Estimates from a network trained on simulations for possibly hypothetical materials

ML-r2SCAN meta-GGA run on K2US2O10(010) (No. 62) finished: ionisation energy = 6.82 eV